Surrogate-model predictions

Calculations on P on the O site adjacent to F in an interstitial position in m-HfO₂ with estimated HSE06 yield an association energy (energy cost of separating the pair) for P_O⁻ + Fᵢ⁻ -> (P_O-Fᵢ)²⁻ of 0.25 eV.